Learned estimates of DFT results:

[ML-r²SCAN] orthorhombic RhLaBa2Cs3F13 [Pbca]: estimated SOC-corrected minimum direct gap = 2.49 eV
[ML-r²SCAN] orthorhombic Bi2Dy4S9 [Pnma] (remark: 4f levels left out): estimated SOC-corrected minimum direct gap = 1.28 eV
[ML-GW (G₀W₀@r²SCAN)] orthorhombic LaRaSiO2N2H [Pnma]: estimated SOC-corrected minimum direct gap = 4.78 eV
[ML-HSE06] tetragonal Ga2NSe4 [P4/nnc]: estimated SOC-corrected minimum direct gap = 1.76 eV
[ML-HSE06] rhombohedral CuRbF6 [R-3]: estimated SOC-corrected minimum direct gap = 3.28 eV
[ML-HSE06] Te4Se3SCl6F2 [P21]: estimated SOC-corrected minimum direct gap = 2.49 eV
[ML-HSE06] Rb4MgU3O12 [Im-3m]: estimated SOC-corrected minimum direct gap = 3.41 eV
[ML-HSE06] Sc2Hf2O7 [C2/m]: estimated SOC-corrected minimum direct gap = 6.18 eV
[ML-HSE06] C4H8F2O6Pb2S2 [C2/c]: estimated SOC-corrected minimum direct gap = 5.53 eV
[ML-r²SCAN+rVV10] Rb3Br2Cl [Immm]: estimated SOC-corrected minimum direct gap = 4.85 eV
[ML-HSE06] monoclinic NH4BeF3 (ammonium trifluoroberyllate) [P2_1/c]: estimated SOC-corrected minimum direct gap = 9.01 eV
[ML-r²SCAN+rVV10] monoclinic ordered Cs1.5Rb1.5H4Br5 [C2/m]: estimated SOC-corrected minimum direct gap = 4.55 eV